Machine-learning estimates, not calculations

cubic Fe<sub>3</sub>O<sub>4</sub> (100) covered by cubic ZrRu (100) by estimated r2SCAN+rVV10 → ideal work of separation 3.61 J/m2
orthorhombic PtO<sub>2</sub> (100) covered by δ-NbN (100) by estimated r2SCAN+rVV10 (remark: this method failed a lab check: work of separation) → ideal work of separation 3.99 J/m2
double perovskite Ca<sub>3</sub>WO<sub>6</sub> (10-1) covered by cubic V<sub>3</sub>Si (110) by estimated r2SCAN+rVV10 (remark: this method failed a lab check: work of separation) → ideal work of separation 2.56 J/m2
Pm-3n V3Sb(110) on P-6m2 WN(0001) by estimated r2SCAN+rVV10 → ideal work of separation 6.77 J/m2
Fm-3m TiN(100) on Fm-3m PbTe(110) by estimated r2SCAN+rVV10 (remark: this method failed a lab check: work of separation) → ideal work of separation 0.68 J/m2
tetragonal CuGaSe<sub>2</sub> (110) covered by tetragonal Ga<sub>2</sub>Te<sub>5</sub> (101) by estimated r2SCAN+rVV10 → ideal work of separation 0.72 J/m2
cubic ErNiSb (110) covered by hexagonal Y<sub>5</sub>Ge<sub>3</sub> (10-10) by estimated r2SCAN+rVV10 (remark: this method failed a lab check: work of separation) → ideal work of separation 2.29 J/m2
Pmmn RuB2(110) on I4/mmm Bi2O2Se(112) by estimated r2SCAN+rVV10 (remark: this method failed a lab check: work of separation) → ideal work of separation 1.18 J/m2
I-42d CaGeN2(001) on Cmc21 Bi2GeO5(110) by estimated r2SCAN+rVV10 → ideal work of separation 1.66 J/m2
cubic LaRu<sub>2</sub> (100) covered by monoclinic Pt<sub>3</sub>Si (10-1) by estimated r2SCAN+rVV10 → ideal work of separation 3.73 J/m2
cubic Rb<sub>2</sub>Se (111) covered by rock-salt LaBi (100) by estimated r2SCAN+rVV10 (remark: this method failed a lab check: work of separation) → ideal work of separation 0.28 J/m2
tetragonal CsAuCl<sub>3</sub> (112) covered by orthorhombic NiSi (111) by estimated r2SCAN+rVV10 (remark: this method failed a lab check: work of separation) → ideal work of separation 1.66 J/m2